trigonal KSc3HCl11 in P31m was studied in ML-r2SCAN+rVV10, where its energy spacing of the two uppermost valence bands equals 0.00 eV.
tetragonal Sr2Ca2Bi2Se (strontium calcium bismuth selenide) in I4/mmm was studied in ML-r2SCAN+rVV10, where its energy spacing of the two uppermost valence bands equals 0.05 eV.
trigonal MnC3NH4I2 in P-3m1 was studied in ML-r2SCAN+rVV10, where its energy spacing of the two uppermost valence bands equals 0.02 eV.
Within ML-r2SCAN, Cs2ZrGe2O7 in C2/c is found to have an energy spacing of the two uppermost valence bands of 0.00 eV.
Within ML-r2SCAN+rVV10, monoclinic K2Y2HfS6 (potassium yttrium hafnium sulfide) in C2/m is found to have an energy spacing of the two uppermost valence bands of 0.00 eV.
triclinic Si15H16N2O3S in P-1 was studied in ML-r2SCAN+rVV10, where its energy spacing of the two uppermost valence bands equals 0.05 eV.
tetragonal CsNaMg2As2 (cesium sodium magnesium arsenide) in P4mm was studied in ML-r2SCAN+rVV10, where its energy spacing of the two uppermost valence bands equals 0.00 eV.
Within ML-r2SCAN+rVV10, monoclinic Pb3S2Cl2 in C2/m is found to have an energy spacing of the two uppermost valence bands of 0.61 eV.
Y2TeSe2 in Immm was studied in ML-r2SCAN+rVV10, where its energy spacing of the two uppermost valence bands equals 0.12 eV.
Within ML-r2SCAN, triclinic MoTe2O6 in P-1 is found to have an energy spacing of the two uppermost valence bands of 0.25 eV.
Ta2InAsSe2O14 in R-3m was studied in ML-r2SCAN+rVV10, where its energy spacing of the two uppermost valence bands equals 0.01 eV.
Ra5Tm2Pt6O20 in C2/m was studied in ML-r2SCAN, where its energy spacing of the two uppermost valence bands equals 0.03 eV.
Within ML-r2SCAN+rVV10, orthorhombic Fr2K2CeSe4 (francium potassium cerium selenide) in C222 is found to have an energy spacing of the two uppermost valence bands of 0.16 eV.
monoclinic C9H9ClO3 in P2_1 was studied in ML-r2SCAN+rVV10, where its energy spacing of the two uppermost valence bands equals 0.00 eV.
triclinic C16H22CdN4S8 in P-1 was studied in ML-r2SCAN+rVV10, where its energy spacing of the two uppermost valence bands equals 0.03 eV.
triclinic P8H30N4O24Sc2 in P-1 was studied in ML-r2SCAN+rVV10, where its energy spacing of the two uppermost valence bands equals 0.01 eV.
Rb2In2Se3SO16 in R3c was studied in ML-r2SCAN, where its energy spacing of the two uppermost valence bands equals 0.00 eV.
hexagonal SrAgAs (strontium silver arsenide) in P-6m2 was studied in ML-r2SCAN+rVV10, where its energy spacing of the two uppermost valence bands equals 0.01 eV.
Within ML-r2SCAN+rVV10, Rb2Cd2GaAgAsI7 in C2/m is found to have an energy spacing of the two uppermost valence bands of 0.20 eV.
Within ML-r2SCAN+rVV10, monoclinic C11H18Cl3NO3 in P2_1/m is found to have an energy spacing of the two uppermost valence bands of 0.00 eV.
Within ML-r2SCAN+rVV10, trigonal SnClBr in P3m1 is found to have an energy spacing of the two uppermost valence bands of 1.19 eV.
orthorhombic KRbReI6 (potassium rubidium rhenium iodide) in Fmm2 was studied in ML-r2SCAN+rVV10, where its energy spacing of the two uppermost valence bands equals 0.03 eV.
Within ML-r2SCAN, monoclinic YNiO2 (yttrium nickel oxide) in C2/m is found to have an energy spacing of the two uppermost valence bands of 0.12 eV.
Within ML-r2SCAN, MgGeAsN in Cc is found to have an energy spacing of the two uppermost valence bands of 0.37 eV.